crystal	symmetry	theory	resistivity times mean free path along best axis [×10⁻¹⁶ Ω m²]
orthorhombic PtIr₂Mn₂B₅	Imm2, No. 44	ML-DFT-r2SCAN	13.6